# Approximate values from a learned model for real and hypothetical materials

LiLaO₂ (P2₁/c, No. 14) by ML-DFT-r2SCAN => Debye velocity 3.41 km/s
YLuI₆ (C2, No. 5) by ML-r2SCAN shifted to the HSE06 gap+SOC => birefringence at 589 nm 0.038
ErAlGe (Immm, No. 71) by ML-DFT-r2SCAN => modulus of elasticity 153 GPa
Ba₃Ta₂Zn₃WO₁₄ (P2/m, No. 10), T = 300 K by ML-DFT-r2SCAN => median phonon MFP for thermal transport 20.3 nm
Ni₉O₂F₁₄ (P2₁/m, No. 11) by ML-DFT-r2SCAN => polaronic binding energy of a conduction electron 215 meV
Na₃LaCo₂H₁₂ (R-3m, No. 166) by ML-DFT-r2SCAN => average phonon frequency ⟨ω⟩ 794 cm-1
La₆Si₅Al (Cmmm, No. 65) by ML-DFT-r2SCAN => CIELAB lightness L* 75.0
Sr₂Pt₂Au₂N (P-1, No. 2) by ML-DFT-r2SCAN => C44 29.8 GPa
InPtZn₁₁ (C2/m, No. 12) by ML-DFT-r2SCAN => plasmonic figure of merit −ε′/ε″ at 633 nm 0.93
Ba3In2As4 (C2/c) by ML-r2SCAN+rVV10 shifted to the HSE06 gap => refractive index along the c axis at 589 nm 3.87
GaSiIr₂ (P6/mmm, No. 191) by ML-DFT-r2SCAN => reflectivity at 450 nm 45.9 %
Li4Ga3Si3O12Cl (P-43n) by ML-DFT-HSE06 => electronic polarizability α_e 24.1 Å³ per formula unit